Within ML-r2SCAN+rVV10, amorphous Si$_{0.51}$Ba$_{0.37}$B$_{0.12}$O$_{0.55}$N$_{0.68}$ (remark: a learned potential made the glass) is found to have a mass density (ρ) of 4.0 g cm⁻³.
Within ML-DFT (r2SCAN), NiW on amorphous HfO2 (remark: a learned potential made the glass) is found to have a work of separation with slabs frozen at the interface geometry of 2.4 J m⁻².
amorphous Al75Sc17Ca8 oxynitride with 12% N was studied in ML-r2SCAN+rVV10 (remark: a learned potential made the glass), where its energy of formation from the elements equals -3.1 eV per atom.
The Al_Mg + Mg_Al antisite pair in Mg$_{5}$Al$_{7}$O$_{16}$ (F$\bar{4}$3m) (charge: 0) was studied in ML-DFT (r2SCAN), where its defect formation energy E$_{form}$ of a closely spaced antisite pair equals 0.3 eV.
Ir$_{4}$Si$_{5}$(10$\bar{1}$) on NbSi$_{2}$(0001) was studied in ML-r2SCAN+rVV10 (remark: this method failed a lab check), where its separation work equals 3.5 J m⁻².
O on N's site in Sr2GaGeN (P21/m) was studied in ML-r2SCAN with HSE06 band edges (remark: further charges may be stable), where its (1+/0) level relative to the valence band maximum equals 0.5 eV.
Within ML-r2SCAN with HSE06 band edges, the ZrRh$_{3}$/diamond(111) interface (remark: this method failed a lab check) is found to have an n-type SBH of 4.2 eV.
amorphous Ta$_{2}$O$_{5}$-MgO-ZrO$_{2}$ (molar ratio 46:29.2:24.8) was studied in ML-DFT (r2SCAN) (remark: a learned potential made the glass), where its static relative permittivity ε$_{r}$ equals 18.
Within ML-DFT (r2SCAN), the (010) surface plane of Li$_{3}$Ca$_{2}$Be$_{8}$B$_{3}$O$_{16}$ (Pc) is found to have an ionization potential of 5.7 eV.
the NiP$_{3}$/Ge(111) interface was studied in ML-DFT (r2SCAN), where its γ$_{int}$ equals 0.7 J m⁻².
Within ML-DFT (r2SCAN), the (11-1) surface of Ag2Cr3TaS8 (P1) is found to have an E$_{surf}$ of 0.6 J m⁻².
MgFeICu$_{6}$ (P$\bar{3}$1c) was studied in ML-r2SCAN+U (remark: without LO-TO splitting), where its top zone-centre optical mode equals 288 cm⁻¹.
Ni(111) deposited on AlN(11$\bar{2}$0) was studied in ML-r2SCAN+rVV10 with HSE06 band edges, where its n-type SBH equals 3.1 eV.
amorphous Ti77Ga12Ba11 oxide was studied in ML-r2SCAN+rVV10 (remark: a learned potential made the glass), where its energy of formation from the elements equals -3.2 eV per atom.
The (001) surface of SmIr2Ge2 (P4/nmm) was studied in ML-DFT (r2SCAN), where its E$_{surf}$ equals 1.6 J m⁻².
the junction between GaAs and In$_{0.125}$Al$_{0.6875}$Ga$_{0.1875}$P, coherently strained to (001)-oriented GaAs was studied in ML-HSE06 with spin–orbit coupling (remark: this method failed a lab check), where its E$_{v}$(GaAs) - E$_{v}$(In$_{0.125}$Al$_{0.6875}$Ga$_{0.1875}$P) equals 0.8 eV.